rhombohedral La2AlZn3H15 (space group R32, No. 155) by ML-DD-r2SCANH with spin-orbit coupling -> DD-r2SCANH minimum direct gap minus fundamental gap 0.287 eV
amorphous niobium silicon oxynitride (Nb0.8Si0.2O1.657N0.495) by ML-r2SCAN+rVV10 (remark: a learned potential made the glass) -> cation coordination number (mean) 5.12